Estimates, from a fitted model

# ML-estimated fundamental gap [electron volts]; ML-estimated static relative permittivity; ML-estimated thermal conductivity [W m⁻¹ K⁻¹]; ML-estimated modulus of compression [GPa]; ML-estimated point of fusion [kelvin]
B2IO4Sm = 4.12 8.5 3.0 61 1424
Hg1.7Zn0.3GeO4 = 2.93 9.5 1.7 90 1052
ZrS1.5O0.5 = 2.39 18.0 4.3 90 1850
Al2O6Se = 5.27 9.2 17 190 1455
Ga6GeS14Zn3 = 3.22 9.1 3.1 52 1379
Cd0.99In0.01S = 2.46 8.8 11 61 1677
SnS1.32Se0.68 = 1.75 14.2 3.7 32 946
Cs2SF6 = 4.83 6.2 0.72 13 596
CsFeTi0.5Zr0.5O4 = 2.25 17.5 2.1 80 1619
CeNa3SSe2 = 2.19 10.7 1.3 34 1349
PtSe0.6O1.4 = 1.69 10.4 12 80 1247
EuLiPSe3.88S0.12 = 1.99 10.5 1.1 29 998
P2Te3 = 1.03 87 1.6 28 642
BaGa2GeO6 = 4.59 11.1 2.7 110 1717
Y0.9La0.1Ag3Te3 = 0.66 16.7 0.41 44 1239
Ca1.724H2.347F0.1Cl (P-3m1, no. 164) = 3.95 9.7 3.4 41 1102
BeNd2O5Sr = 5.27 23.9 1.9 130 2027
As2K3O8Tm = 5.29 9.5 2.0 52 1502
Ba0.02Sr0.98Te = 3.64 9.8 4.3 37 2077
B3CsP2S10 = 3.46 6.7 1.7 16 786
N4NiSi2Zn = 3.07 10.0 11 200 1833
BiK5S4 (P21/c, no. 14) = 2.04 9.3 0.9 19 1048
Bi4O9Sr3 = 2.81 24.2 1.4 46 1309
O16Rb2Ru3Se3 = 1.76 8.7 2.2 35 989